# ML estimates for real and hypothetical materials (not simulated directly)

crystal	space group	case	functional	tunnelling percent of conductivity
Li2ZnZrO4 (lithium zinc zirconium oxide)	Pmn21, orthorhombic	absolute temperature 300 K	ML-r²SCAN	3
HgAl2Te4	Pmn21	at 300 K	ML-r²SCAN	4
Ra2SnSe3F2	Pnma, orthorhombic	absolute temperature 300 K	ML-r²SCAN	9
Ba2CrVO6 (barium chromium vanadium oxide)	Fm-3m, cubic	absolute temperature 300 K	ML-r2SCAN+U	5
K2Mn3V2Se8(CSe3)	P63/m, hexagonal	absolute temperature 300 K	ML-r2SCAN+U	22
Ca2Pt3O8	R-3m	at 300 K	ML-r²SCAN	1
CsSmCdS3 (cesium samarium cadmium sulfide)	Cmcm, orthorhombic	absolute temperature 300 K	ML-r²SCAN	6
SSnMoO6	P42nm, tetragonal	absolute temperature 300 K	ML-r2SCAN+U	12